Q: What does ML-r2SCAN+rVV10 with HSE06 band edges give for a Tl atom occupying a Pb lattice site (TlPb) in PbTe [Fm3̄m, No. 225] (remark: further charges may be stable)?
A: The charge-state transition level (+1/0) referenced to the VBM is 0.13 eV.

Task: estimate the ML-DD-RSH-CAM result for the Se vacancy (VSe) in InAsSe₄ [I4̄, No. 82] (remark: further charges may be stable).
Answer: charge-state transition level (+1/0) referenced to the VBM 0.67 eV

Q: What does ML-HSE06 hybrid DFT give for an In atom occupying a Cu lattice site (InCu) in KCu₂NbSe₄ [Ama2, No. 40] (remark: further charges may be stable)?
A: The charge-state transition level (+1/0) referenced to the VBM is 0.88 eV.

Q: What does ML-HSE06 hybrid DFT give for a Pb atom occupying a Tl lattice site (PbTl) in Tl₂GeF₆ [P3̄m1, No. 164] (remark: further charges may be stable)?
A: The charge-state transition level (+1/0) referenced to the VBM is 4.68 eV.

Q: What does ML-r2SCAN with HSE06 band edges give for a C atom occupying a P lattice site (CP) in In₄SnP₈ [I4₁/a, No. 88] (remark: further charges may be stable)?
A: The charge-state transition level (+1/0) referenced to the VBM is 0.20 eV.

Q: What does ML-r2SCAN with HSE06 band edges give for an interstitial H atom (Hᵢ) in In₂TeO₆ [P4₂/mnm, No. 136] (remark: further charges may be stable)?
A: The charge-state transition level (+1/0) referenced to the VBM is 2.46 eV.

Task: estimate the ML-r2SCAN with HSE06 band edges result for the Ta vacancy (VTa) in Cu₆TaNbS₈ [F4̄3m, No. 216] (remark: further charges may be stable).
Answer: charge-state transition level (+1/0) referenced to the VBM 0.59 eV

Q: What does ML-HSE06 hybrid DFT give for a F atom occupying a Te lattice site (FTe) in YCuTe₂ [P3m1, No. 156] (remark: further charges may be stable)?
A: The charge-state transition level (+1/0) referenced to the VBM is 1.14 eV.

Task: estimate the ML-HSE06 hybrid DFT result for La on Sr's site in SrSnO3 [I4/mcm] (remark: further charges may be stable).
Answer: charge-state transition level (+1/0) referenced to the VBM 3.50 eV

Task: estimate the ML-r2SCAN with HSE06 band edges result for the S self-interstitial (Sᵢ) in Pb₃La₂Sn₃S₁₂ [Pmc2₁, No. 26] (remark: further charges may be stable).
Answer: charge-state transition level (+1/0) referenced to the VBM 0.68 eV

Task: estimate the ML-r2SCAN with HSE06 band edges result for Al on Mg's site in Mg2SbN3 [Cmc21] (remark: further charges may be stable).
Answer: charge-state transition level (+1/0) referenced to the VBM 2.64 eV

Task: estimate the ML-HSE06 hybrid DFT result for an interstitial H atom (Hᵢ) in AlRhZrO₅ [Pbca, No. 61] (remark: further charges may be stable).
Answer: charge-state transition level (+1/0) referenced to the VBM 2.35 eV

Task: estimate the ML-HSE06 hybrid DFT result for antisite Nb on the Ag sublattice (NbAg) in AgNbS₃ [P4₂mc, No. 105] (remark: further charges may be stable).
Answer: charge-state transition level (+1/0) referenced to the VBM 0.43 eV

Task: estimate the ML-r2SCAN+rVV10 with HSE06 band edges result for antisite Fe on the Se sublattice (FeSe) in FeSe₂ [P4̄2₁m, No. 113] (remark: further charges may be stable).
Answer: charge-state transition level (+1/0) referenced to the VBM 0.64 eV

Q: What does ML-HSE06 hybrid DFT give for a N atom occupying a Se lattice site (NSe) in ordered MgSe₀.₇₅S₀.₂₅ [Pmn2₁, No. 31] (remark: further charges may be stable)?
A: The charge-state transition level (+1/0) referenced to the VBM is 0.41 eV.

Q: What does ML-DD-RSH-CAM give for the Os self-interstitial (Osᵢ) in LiMg₂OsH₇ [P6₃/mmc, No. 194] (remark: further charges may be stable)?
A: The charge-state transition level (+1/0) referenced to the VBM is 3.92 eV.

Task: estimate the ML-r2SCAN with HSE06 band edges result for an interstitial H atom (Hᵢ) in YMgGaS₄ [Imma, No. 74] (remark: further charges may be stable).
Answer: charge-state transition level (+1/0) referenced to the VBM 1.50 eV

Task: estimate the ML-DD-RSH-CAM result for the S vacancy (VS) in K₈NbAg₄P₃S₄O₁₂ [Fddd, No. 70] (remark: further charges may be stable).
Answer: charge-state transition level (+1/0) referenced to the VBM 2.03 eV

Q: What does ML-HSE06 hybrid DFT give for the Si vacancy (VSi) in K₂Ni₆Si₄Se₁₅ [P2/c, No. 13] (remark: further charges may be stable)?
A: The charge-state transition level (+1/0) referenced to the VBM is 0.37 eV.

Task: estimate the ML-HSE06 hybrid DFT result for antisite Mg on the As sublattice (MgAs) in MgAl₂GeAs₄ [Pmn2₁, No. 31] (remark: further charges may be stable).
Answer: charge-state transition level (+1/0) referenced to the VBM 1.02 eV

Task: estimate the ML-HSE06 hybrid DFT result for Sb on Ge's site in Ge2SiSe6 [I-42d] (remark: further charges may be stable).
Answer: charge-state transition level (+1/0) referenced to the VBM 1.20 eV

Q: What does ML-r2SCAN+rVV10 with HSE06 band edges give for F on O's site in Te3SeO8 [P-1] (remark: further charges may be stable)?
A: The charge-state transition level (+1/0) referenced to the VBM is 2.39 eV.

Q: What does ML-DD-RSH-CAM give for a Ni atom occupying a W lattice site (NiW) in BaWO₄ [I4₁/a, No. 88] (remark: further charges may be stable)?
A: The charge-state transition level (+1/0) referenced to the VBM is 2.31 eV.

Q: What does ML-HSE06 hybrid DFT give for a Cr atom occupying a Ga lattice site (CrGa) in La₃GaO₆ [Cmc2₁, No. 36] (remark: further charges may be stable)?
A: The charge-state transition level (+1/0) referenced to the VBM is 3.26 eV.

Task: estimate the ML-r2SCAN with HSE06 band edges result for interstitial Ge in Ca2GeS4 [Pnma] (remark: further charges may be stable).
Answer: charge-state transition level (+1/0) referenced to the VBM 1.88 eV

Task: estimate the ML-r2SCAN with HSE06 band edges result for a Zr atom occupying an Y lattice site (ZrY) in Y₂(CN₂)₃ [R3̄c, No. 167] (remark: further charges may be stable).
Answer: charge-state transition level (+1/0) referenced to the VBM 3.89 eV

Q: What does ML-DD-RSH-CAM give for an In atom occupying a Sn lattice site (InSn) in ordered Sn₀.₅Ge₀.₅S₂ [Fdd2, No. 43] (remark: further charges may be stable)?
A: The charge-state transition level (+1/0) referenced to the VBM is 0.85 eV.

Q: What does ML-r2SCAN with HSE06 band edges give for the N vacancy (VN) in CH₄N₂S [Pnma, No. 62] (remark: further charges may be stable)?
A: The charge-state transition level (+1/0) referenced to the VBM is 1.64 eV.

Q: What does ML-DD-RSH-CAM give for the O vacancy (VO) in KAgTa₂Si₄O₁₄ [Cmm2, No. 35] (remark: further charges may be stable)?
A: The charge-state transition level (+1/0) referenced to the VBM is 4.29 eV.

Q: What does ML-HSE06 hybrid DFT give for a Cl atom occupying an O lattice site (ClO) in Cu₂TiO₄ [P4₃22, No. 95] (remark: further charges may be stable)?
A: The charge-state transition level (+1/0) referenced to the VBM is 2.22 eV.

Q: What does ML-HSE06 hybrid DFT give for a Br atom occupying an O lattice site (BrO) in NiGa₂O₄ [Fd3̄m, No. 227] (remark: further charges may be stable)?
A: The charge-state transition level (+1/0) referenced to the VBM is 3.94 eV.

Q: What does ML-HSE06 hybrid DFT give for Si on Al's site in Al3PO4 [P63] (remark: further charges may be stable)?
A: The charge-state transition level (+1/0) referenced to the VBM is 2.25 eV.